## orthorhombic BaTeOLi2 in Pna21
ML-r2SCANh results
static permittivity: 12

## triclinic MgNaSb in P1
ML-r2SCAN and r2SCAN+rVV10 results
static permittivity: 14

## Y2TiO5 in Pnma
ML-r2SCANh results
static permittivity: 15

## triclinic V2MnLi2SiCl12 in P-1
ML-r2SCAN+U, with PBEsol+U's ε∞ results
static permittivity: 7

## NiRe2O8 in C2/m
ML-r2SCAN+U+rVV10 and HSE06 results
static permittivity: 5.1

## monoclinic KTaTe4Mo2P2O22 in Pm
ML-DFT (r2SCAN) results
static permittivity: 18

## cubic Bi3Ga3Al2O12 in Ia-3d
ML-DFT (r2SCAN) results
static permittivity: 34

## tetragonal RuLi2SiS4 in I-42m
ML-r2SCAN and PBEsol+U results
static permittivity: 11

## K2NaAlP2 in P-1
ML-r2SCAN and r2SCAN+rVV10 results
static permittivity: 10

## PdHfF6 in Fm-3m
ML-DFT (r2SCAN) results
static permittivity: 5.2

## orthorhombic Al2SiO5 in Pnma
ML-hybrid DFT (HSE06) results
static permittivity: 7

## hexagonal BeNaP in P63/mmc
ML-r2SCANh results
static permittivity: 10